Approximate values from a learned model for real and hypothetical materials (not calculations).

Q: What does ML-DFT (r2SCAN) give for an amorphous SiO₂/HfO₂ stack with an oxide layer whose cations are 75% lithium and 25% beryllium (remark: a learned potential made the glass; this method failed a lab check; the HfO2 is largely crystalline)?
A: The ΔVth is -0.677 V.

Q: What does ML-r2SCAN+U and HSE06 give for SrCoNpO₅ (Cmcm, No. 63)?
A: The optical permittivity ε_opt is 4.51.

Q: What does ML-r2SCAN+rVV10 give for the (112) surface of ScAu2 (I4/mmm)?
A: The γ_surf is 1.68 J m-2.

Task: estimate the ML-DFT (r2SCAN) result for P₈Se₂O (C2/m, No. 12).
Answer: predicted band gap 0.63 eV

Task: estimate the ML-DFT (r2SCAN) result for C₇H₉NO₃ (P2₁2₁2₁, No. 19) (remark: without LO-TO splitting).
Answer: maximum zone-center phonon frequency (no LO-TO splitting) 3290 cm-1

Task: estimate the ML-DFT (r2SCAN) result for the CaLaAlZrO₆(010) surface (Pc, No. 7).
Answer: ionization potential (IP) 6.11 eV

Task: estimate the ML-r2SCAN+rVV10 result for Gd3TlO6 (Ia-3).
Answer: predicted band gap 1.52 eV

Task: estimate the ML-r2SCAN+rVV10 result for the Na₃Nd₂(BO₃)₃(010) surface (P2₁/c, No. 14) (remark: 4f levels left out).
Answer: ionization potential (IP) 4.83 eV

Task: estimate the ML-DFT (r2SCAN) result for K2NbTl2Ge2Rh (Pmm2).
Answer: predicted band gap 0.00 eV

Q: What does ML-DFT (r2SCAN) give for one gallium and one vanadium atom with their lattice sites swapped in Mn₂VGa (Fm-3m, No. 225) (charge: 0)?
A: The E_f (close antisite pair) is 0.22 eV.

Q: What does ML-DFT (r2SCAN) give for LaZnSn2 (P4/nmm)?
A: The B0 is 59 GPa.

Q: What does ML-DFT (r2SCAN) give for the Hf₁₀Cd₃Cu₄As₁₂(121) surface (Immm, No. 71)?
A: The E_vac − EF is 4.15 eV.

Task: estimate the ML-DFT (r2SCAN) result for Zr₄C₂SbAs (P-6m2, No. 187).
Answer: shear modulus 80 GPa

Task: estimate the ML-r2SCAN+rVV10 with HSE06 band edges result for P-3m1 TiTe2(0001) on P63/mmc BaNiO3(11-20) (remark: this method failed a lab check).
Answer: Schottky barrier Φn 0.91 eV

Q: What does ML-RPBE give for the (102) surface of PrCuP2 (P4/nmm)?
A: The energy of oxygen adsorption with the revised Perdew–Burke–Ernzerhof (RPBE) functional is -0.61 eV.

Task: estimate the ML-DFT (r2SCAN) result for the CdMgTe₂(112) surface (I-42d, No. 122).
Answer: ionization potential (IP) 5.80 eV